Surrogate-model predictions for real and hypothetical materials (not simulated directly).

Task: estimate the ML-r2SCAN, quasi-harmonic to first order result for NaBa3Nd3Sn6S20 (Fd-3m).
Answer: average linear CTE at 300 K (r2SCAN) 11 ppm/K

Task: estimate the ML-r2SCAN, quasi-harmonic to first order result for SrNiZnSi2 (I-4m2).
Answer: average linear CTE at 300 K (r2SCAN) 14 ppm/K

Task: estimate the ML-r2SCAN, quasi-harmonic to first order result for LaInAs2O8 (I-4m2).
Answer: average linear CTE at 300 K (r2SCAN) 5 ppm/K

Q: What does ML-r2SCAN, quasi-harmonic to first order give for Ho2Sc6Nb2Co8Ir (Cm)?
A: The average linear CTE at 300 K (r2SCAN) is 9 ppm/K.

Task: estimate the ML-r2SCAN, quasi-harmonic to first order result for NbInMo6S17 (P-6m2).
Answer: average linear CTE at 300 K (r2SCAN) 9 ppm/K

Q: What does ML-r2SCAN, quasi-harmonic to first order give for orthorhombic TmAlO3?
A: The average linear CTE at 300 K (r2SCAN) is 7 ppm/K.

Task: estimate the ML-r²SCAN result for Sn3P (P-4m2).
Answer: average linear thermal expansion coefficient at 300 K 7 ppm/K

Task: estimate the ML-r2SCAN, quasi-harmonic to first order result for Nb5S8 (P-3m1).
Answer: average linear CTE at 300 K (r2SCAN) 10 ppm/K

Q: What does ML-r²SCAN give for K2CaEr7SnGe7 (Pbam)?
A: The average linear thermal expansion coefficient at 300 K is 14 ppm/K.

Task: estimate the ML-r2SCAN, quasi-harmonic to first order result for TiGeSi (Cmcm).
Answer: average linear CTE at 300 K (r2SCAN) 11 ppm/K

Q: What does ML-r2SCAN, quasi-harmonic to first order give for Ba2ZnGe (P21/m)?
A: The average linear CTE at 300 K (r2SCAN) is 17 ppm/K.

Q: What does ML-r2SCAN, quasi-harmonic to first order give for Li3Zr4Nb5Re3W8 (P-62m)?
A: The average linear CTE at 300 K (r2SCAN) is 6 ppm/K.

Task: estimate the ML-r2SCAN, quasi-harmonic to first order result for NbNi3 (I4/mmm).
Answer: average linear CTE at 300 K (r2SCAN) 9 ppm/K

Q: What does ML-r2SCAN, quasi-harmonic to first order give for Cs2LiScF6 (Fm-3m)?
A: The average linear CTE at 300 K (r2SCAN) is 30 ppm/K.

Task: estimate the ML-r²SCAN result for YAl2Ge2 (P4/mmm).
Answer: average linear thermal expansion coefficient at 300 K 15 ppm/K

Task: estimate the ML-r2SCAN, quasi-harmonic to first order result for C9H10O4 (P1).
Answer: average linear CTE at 300 K (r2SCAN) 22 ppm/K

Q: What does ML-r2SCAN+rVV10 give for Cs4PaO4 (C2/m)?
A: The average linear thermal expansion coefficient at 300 K is 20 ppm/K.

Task: estimate the ML-r²SCAN result for SnNiGe (Pnma).
Answer: average linear thermal expansion coefficient at 300 K 16 ppm/K

Q: What does ML-r2SCAN+rVV10, quasi-harmonic to first order give for Tc3Ag4Zn2 (Cccm)?
A: The average linear CTE at 300 K (r2SCAN) is 14 ppm/K.

Task: estimate the ML-r2SCAN, quasi-harmonic to first order result for BeZr2SiTe2 (P-4m2).
Answer: average linear CTE at 300 K (r2SCAN) 10 ppm/K

Task: estimate the ML-r2SCAN, quasi-harmonic to first order result for ordered Hf0.2Ti0.8O2 (P4_2/mnm).
Answer: average linear CTE at 300 K (r2SCAN) 8 ppm/K

Q: What does ML-r2SCAN, quasi-harmonic to first order give for TaTi7Al20Ge4 (P1)?
A: The average linear CTE at 300 K (r2SCAN) is 11 ppm/K.

Q: What does ML-r2SCAN, quasi-harmonic to first order give for Ru4Ga3Ge (Pmmm)?
A: The average linear CTE at 300 K (r2SCAN) is 9 ppm/K.

Q: What does ML-r²SCAN give for Mg2Si3O8 (P4/nmm)?
A: The average linear thermal expansion coefficient at 300 K is 4 ppm/K.